# Values estimated by a neural network for possibly hypothetical materials (not simulated directly)

ML-r²SCAN on a learned potential's paths run on As1 B1 [F-43m], As diffusion via vacancies, ion charge: -3, path: the easiest finished: migration barrier Em = 3.1 eV
ML-HSE run on potassium gallium gold oxide (K6Ga2Au2O5) [P-1], (001) slab, from the bulk band edges finished: IP = 3.5 eV
ML-HSE06 + spin-orbit coupling run on InxAl1−xAs (x = 0.4375)–Hg0.3125Cd0.1875Mg0.5S0.3125Se0.6875 heterointerface on InAs0.0625P0.9375(001) (remark: this method failed a lab check) finished: barrier height for electrons going from In0.4375Al0.5625As to Hg0.3125Cd0.1875Mg0.5S0.3125Se0.6875 = -0.5 eV
ML-r²SCAN run on CrPd on amorphous ZrO2 (remark: a learned potential made the glass) finished: unrelaxed W_sep = 2.1 J m-2
ML-r²SCAN run on Ta3Bi gate electrode on a-HfO2 (remark: a learned potential made the glass; this method failed a lab check) finished: effective work function = 4.0 eV
ML-r²SCAN+rVV10 run on R-3 La4Ti3O12(10-14) on I-42d CuInS2(110) (remark: this method failed a lab check) finished: work per unit area to separate the interface into two free surfaces = 1.2 J m-2
ML-GGA-PBEsol run on gadolinium chromium boride (GdCr2B2) [I4/mmm] finished: room-temperature resistivity = 25 μΩ cm
ML-r²SCAN run on strontium manganese tin oxide (Sr2MnSnO6) [Fm-3m] finished: heat of formation = -2.5 eV per atom
ML-r²SCAN run on H1 O2 Rh1 [Pmn21] finished: mean κ_lat at 300 K with no phonon–isotope scattering (r2SCAN phonon BTE) = 103 W/(m K)
ML-r²SCAN run on Hf3BN5 [P4/ncc] finished: low-frequency dielectric constant = 30
ML-r²SCANh run on scandium aluminum indium nitride (Sc4Al2In3N9) [P21/m] finished: heat of formation = -1.2 eV per atom
ML-r²SCAN run on Y-Pt-In compound YPt5In2 [I4/mmm] finished: predicted band gap = 0.0 eV
ML-r²SCAN+rVV10 with HSE06 band edges run on barium telluride (BaTe3) [P-421m], Co atom occupying a Te lattice site (Co_Te) (remark: further charges may be stable) finished: (1+/0) thermodynamic transition level above the valence band edge = 0.3 eV
ML-r²SCAN+rVV10 with HSE06 band edges run on monolayer WSSe (Se side down) on TiN(110) (remark: this method failed a lab check) finished: Ec − EF at the interface = 0.5 eV
ML-r²SCAN run on Nb4VN6 [P-6c2] finished: compression modulus = 281 GPa
ML-r²SCAN run on V-Pt-Ga compound V6PtGa [Pm-3] finished: shear modulus = 99 GPa
ML-HSE run on Rb4CaU3O12 [Imm2] finished: predicted band gap = 3.8 eV
ML-r²SCAN+rVV10 with HSE06 band edges run on orthorhombic Ag3AsS4(010) deposited on tetragonal Sr2ZnN2(001) finished: barrier height for holes going from Ag3AsS4 to Sr2ZnN2 = -1.0 eV
ML-r²SCAN+U run on B3 La1 Mg1 O7(221) surface [Cmme], from the bulk band edges finished: IP = 7.2 eV
ML-r²SCAN run on erbium cobalt phosphide (Er2Co12P7) [Pmmm] finished: heat of formation = -0.7 eV per atom
ML-r²SCAN run on Ni-Rh compound Ni3Rh8 [C2/m] finished: room-temperature resistivity = 22 μΩ cm
ML-r²SCAN run on amorphous Si89Mg11 oxynitride with 58% N (remark: a learned potential made the glass) finished: static dielectric constant ε0 = 7.4
ML-r²SCAN+rVV10 with HSE06 band edges run on tetragonal KAlF4(001) deposited on tetragonal BaO2(001), coincidence cell 2 finished: barrier height for holes going from KAlF4 to BaO2 = -2.9 eV
ML-r²SCAN run on Ba3 Ge3 Se1 Sn1 [Fmm2], 300 K finished: kL (no isotope scattering) = 0.7 W/(m K)